Machine-learning estimates, not calculations

Ir(111) in contact with B-terminated Ta2B(001) (CuAl2 type)
functional: surrogate r2SCAN+rVV10
remark: this method has passed no lab check, and failed one on pairs that react
work of separation: 5.24 J/m²

monoclinic GdTaO4(010) covered by tetragonal TiAl3(101)
functional: surrogate r2SCAN+rVV10
remark: this method failed a lab check: work of separation
work of separation: 1.57 J/m²

Cmce KO(110) on Fm-3m KH(100)
functional: surrogate r2SCAN+rVV10
work of separation: 0.38 J/m²

hexagonal Zr(0001) covered by hexagonal Nb3S4(11-20)
functional: surrogate r2SCAN+rVV10
work of separation: 2.78 J/m²

trigonal GaPO4(0001) covered by rhombohedral Cs2O(0001)
functional: surrogate r2SCAN+rVV10
work of separation: 1.14 J/m²

tetragonal TiSb2(112) covered by cubic Pt(111)
functional: surrogate r2SCAN+rVV10
work of separation: 3.2 J/m²

rhombohedral Bi2Se3(0001) covered by cubic Co(100)
functional: surrogate r2SCAN+rVV10
remark: this method failed a lab check: work of separation
work of separation: 1.82 J/m²

cubic AcH2(110) covered by cubic HoTe(100)
functional: surrogate r2SCAN+rVV10
work of separation: 0.99 J/m²

Sr(111) in contact with IrSi(011) (MnP type)
functional: surrogate r2SCAN+rVV10
remark: this method has passed no lab check, and failed one on pairs that react
work of separation: 2.42 J/m²

cubic YN(100) covered by cubic MgIn2S4(100)
functional: surrogate r2SCAN+rVV10
work of separation: 0.64 J/m²

Pm-3m ScRh3(100) on I-4 Cu2ZnGeTe4(001)
functional: surrogate r2SCAN+rVV10
remark: this method failed a lab check: work of separation
work of separation: 3.03 J/m²

cubic TmIn3(110) covered by cubic Ir(100)
functional: surrogate r2SCAN+rVV10
work of separation: 3.97 J/m²

cubic ErSb(100) covered by cubic LuS(100)
functional: surrogate r2SCAN+rVV10
work of separation: 1.08 J/m²

cubic K2O(110) covered by tetragonal IrO2(100)
functional: surrogate r2SCAN+rVV10
remark: this method failed a lab check: work of separation
work of separation: 2.09 J/m²

cubic CaF2(111) covered by orthorhombic TlI(010)
functional: surrogate r2SCAN+rVV10
work of separation: 0.26 J/m²

orthorhombic AlGaN2(100) [wurtzite (11-20)] covered by tetragonal TiGa3(001)
functional: surrogate r2SCAN+rVV10
remark: this method failed a lab check: work of separation
work of separation: 2.89 J/m²

orthorhombic OsSb2(101) covered by cubic SrTl(111)
functional: surrogate r2SCAN+rVV10
remark: this method failed a lab check: work of separation
work of separation: 1.87 J/m²

AgMg(110) in contact with NaCl(110) (rock salt type)
functional: surrogate r2SCAN+rVV10
remark: this method failed a lab check: a work of adhesion's change between two substrates
work of separation: 0.49 J/m²

orthorhombic Y3Ge5(011) covered by hexagonal Zr(10-11)
functional: surrogate r2SCAN+rVV10
work of separation: 3.14 J/m²

P6/mmm TiB2(10-12) on P63/mmc Hf2S(0001)
functional: surrogate r2SCAN+rVV10
work of separation: 4.8 J/m²

Fd-3m ZrMo2(100) on R-3c PrAlO3(01-12)
functional: surrogate r2SCAN+rVV10
remark: this method failed a lab check: work of separation
work of separation: 2.59 J/m²

Pmmn RuB2(001) on Fm-3m Ag(100)
functional: surrogate r2SCAN+rVV10
work of separation: 2.63 J/m²

orthorhombic NaMgF3(001) covered by orthorhombic YScO3(001)
functional: surrogate r2SCAN+rVV10
work of separation: 2.02 J/m²

Li(110) in contact with B-terminated YB2(0001) (aluminium diboride type)
functional: surrogate r2SCAN+rVV10
remark: this method has passed no lab check, and failed one on pairs that react
work of separation: 4.13 J/m²

tetragonal NbP(101) covered by cubic Co2FeAl(111)
functional: surrogate r2SCAN+rVV10
work of separation: 4 J/m²

tetragonal TmOI(001) covered by hexagonal HfB2(0001)
functional: surrogate r2SCAN+rVV10
remark: this method failed a lab check: work of separation
work of separation: 1.08 J/m²

P4/mmm Ba2Nb5O9(001) on Fm-3m ErAs(100)
functional: surrogate r2SCAN+rVV10
work of separation: 1.76 J/m²

orthorhombic ZnCl2(010) covered by cubic ScNiBi(110)
functional: surrogate r2SCAN+rVV10
work of separation: 1.2 J/m²

hexagonal Cr2AlC(0001) covered by cubic Cu3Au(111)
functional: surrogate r2SCAN+rVV10
work of separation: 3.85 J/m²

Pnma Ru2Si(001) on Pnma BaCu2Se2(100)
functional: surrogate r2SCAN+rVV10
remark: this method failed a lab check: work of separation
work of separation: 2.59 J/m²

orthorhombic CsS(011) covered by cubic Na(110)
functional: surrogate r2SCAN+rVV10
remark: this method failed a lab check: work of separation
work of separation: 0.23 J/m²

trigonal Mg4Nb2O9(0001) covered by cubic ZnTe(111)A
functional: surrogate r2SCAN+rVV10
work of separation: 0.58 J/m²